Estimated by a model fitted to DFT

ML-predicted r²SCAN+rVV10 gives SrTl(110) on top of MgSiAs₂(101) (remark: this method failed a lab check: work of separation) a work of separation per unit area of 1.4 J m-2.